Surrogate-model predictions for materials that may not exist (not first-principles results):

When R-3m Bi4Se3(0001) on Pbca HfO2(011) is calculated with ML-r2SCAN+rVV10 with HSE06 band edges (remark: this method failed a lab check), the electron Schottky barrier is 2.9 eV.

When a DyTm<sub>3</sub>O<sub>6</sub>(001) slab in Ibca, No. 73 is calculated with ML-DFT (r2SCAN) (remark: 4f levels left out), the ionization potential is 5.0 eV.

We ran ML-hybrid DFT (HSE06) on Eu on Ga's site in GaAlAs2 in R3m (remark: further charges may be stable) and found that its charge-state transition level (0/−) referenced to the VBM is 0.9 eV.

We ran ML-r2SCAN+rVV10 on a two-layer VBr<sub>2</sub> slab (remark: this method failed a lab check) and found that its interlayer separation energy is 0.21 J m-2.

We ran ML-HSE06 + SOC on ZnCdSe (Zn content 37.5%)/InAsP (P content 56.25%), coherently strained to (001)-oriented InP (remark: this method failed a lab check) and found that its VBO (Zn<sub>0.375</sub>Cd<sub>0.625</sub>Se − InAs<sub>0.4375</sub>P<sub>0.5625</sub>) is -0.6 eV.

We ran ML-r2SCAN+rVV10 on amorphous Si42H58 at 2.156 g/cm³ (remark: a learned potential made the glass) and found that its energy of formation is 0.2 eV per atom.

We ran ML-r2SCAN+rVV10 on non-crystalline Hf-Al-Ti-O (cation ratio Hf:Al:Ti = 54:25:21) (remark: a learned potential made the glass) and found that its energy of formation is -3.5 eV per atom.

When La<sub>6</sub>Cd<sub>2</sub>Mg<sub>3</sub>S in C2/m, No. 12 is calculated with ML-r2SCAN+rVV10, the enthalpy of formation is -0.5 eV per atom.

We ran ML-DFT (r2SCAN) on a GaAlSeO<sub>6</sub>(100) slab in P4<sub>2</sub>nm, No. 102 and found that its surface energy γ is 1.2 J m-2.

We ran ML-HSE06 + SOC on InP/AlAs0.125Sb0.875 on InP(001) (remark: this method failed a lab check) and found that its CBO (AlAs<sub>0.125</sub>Sb<sub>0.875</sub> − InP) is 0.6 eV.

When SiGe (Ge content 31.25%)/GeSn (Sn content 3.125%), coherently strained to (001)-oriented Si<sub>0.6875</sub>Ge<sub>0.3125</sub> is calculated with ML-HSE06 + SOC (remark: this method failed a lab check), the VBO (Si<sub>0.6875</sub>Ge<sub>0.3125</sub> − Ge<sub>0.96875</sub>Sn<sub>0.03125</sub>) is -0.8 eV.

When Cu<sub>2</sub>Zn<sub>2</sub>O<sub>3</sub> in R-3m, No. 166 is calculated with ML-hybrid DFT (HSE06), the ion-clamped dielectric constant is 5.2.